Surrogate-model predictions

* tetragonal CoPt(100) on tetragonal Pd4Se(100): ML-estimated r2SCAN+rVV10 ideal work of separation (W_sep) 3.6 J m⁻²
* cubic PtAl(100) on tetragonal ZrS(001): ML-estimated r2SCAN+rVV10 ideal work of separation (W_sep) 1.4 J m⁻²
* cubic GaN(110) on monoclinic La2Si2O7(011): ML-estimated r2SCAN+rVV10 ideal work of separation (W_sep) 1 J m⁻²
* orthorhombic IrGe(001) on orthorhombic MoO3(100): ML-estimated r2SCAN+rVV10 (remark: this method failed a lab check: work of separation) ideal work of separation (W_sep) 0.8 J m⁻²
* pyrochlore Bi2Ir2O7(100) on orthorhombic ZnSiN2(010): ML-estimated r2SCAN+rVV10 (remark: this method failed a lab check: work of separation) ideal work of separation (W_sep) 2.1 J m⁻²
* tetragonal TiAl3(112) on cubic ScB12(110): ML-estimated r2SCAN+rVV10 ideal work of separation (W_sep) 3.8 J m⁻²
* I4/m Nb4N5(100) on Pm-3m TmAu(100): ML-estimated r2SCAN+rVV10 ideal work of separation (W_sep) 3.3 J m⁻²
* orthorhombic CaH2(100) on monoclinic ZrO2(11-1): ML-estimated r2SCAN+rVV10 ideal work of separation (W_sep) 1.5 J m⁻²
* delafossite PtCoO2(01-12) on cubic BP(111)A: ML-estimated r2SCAN+rVV10 (remark: this method failed a lab check: work of separation) ideal work of separation (W_sep) 2.3 J m⁻²
* P6/mmm SrPd5(10-10) on Pm-3m TiRu(111): ML-estimated r2SCAN+rVV10 ideal work of separation (W_sep) 4.5 J m⁻²
* rhombohedral KHoS2(0001) on PbFCl-type LaSF(001): ML-estimated r2SCAN+rVV10 ideal work of separation (W_sep) 0.2 J m⁻²
* perovskite GdScO3(100) on tetragonal ZnGeP2(110): ML-estimated r2SCAN+rVV10 ideal work of separation (W_sep) 1.3 J m⁻²
* Fddd RuGa2(001) on Fm-3m HfO2(111): ML-estimated r2SCAN+rVV10 ideal work of separation (W_sep) 0.9 J m⁻²
* tetragonal Mo5Si3(101) on cubic TmMg(110): ML-estimated r2SCAN+rVV10 ideal work of separation (W_sep) 3.2 J m⁻²
* cubic Ca(110) on hexagonal Tm(0001): ML-estimated r2SCAN+rVV10 ideal work of separation (W_sep) 1.5 J m⁻²
* cubic YMg(100) on tetragonal Mn3Ga(001): ML-estimated r2SCAN+rVV10 ideal work of separation (W_sep) 2.7 J m⁻²
* trigonal Ta2C(01-11) on β-Mo2N(001): ML-estimated r2SCAN+rVV10 ideal work of separation (W_sep) 4.1 J m⁻²
* Fm-3m Xe(111) on F-43m CuI(111)B: ML-estimated r2SCAN+rVV10 ideal work of separation (W_sep) 0.2 J m⁻²
* Cmcm Pd3Te2(010) on Fd-3m LaPt2(110): ML-estimated r2SCAN+rVV10 ideal work of separation (W_sep) 2.4 J m⁻²
* orthorhombic Ni2Ge(001) on triclinic In4Sn3O12(001): ML-estimated r2SCAN+rVV10 (remark: this method failed a lab check: work of separation) ideal work of separation (W_sep) 1.8 J m⁻²
* film of Li(110) on Nb-ended Nb2AlC(0001): ML-estimated r2SCAN+rVV10 (remark: this method has passed no lab check, and failed one on pairs that react) separation work 2.4 J m⁻²
* Fm-3m ThO2(111) on Pmc21 AlInN2(110) [wurtzite (10-10)]: ML-estimated r2SCAN+rVV10 ideal work of separation (W_sep) 1.3 J m⁻²
* bcc Nb(110) on tetragonal Ba3TiS5(001): ML-estimated r2SCAN+rVV10 (remark: this method failed a lab check: work of separation) ideal work of separation (W_sep) 1.3 J m⁻²
* L21 Co2FeAl(110) on rhombohedral CaCN2(11-20): ML-estimated r2SCAN+rVV10 (remark: this method failed a lab check: work of separation) ideal work of separation (W_sep) 0.8 J m⁻²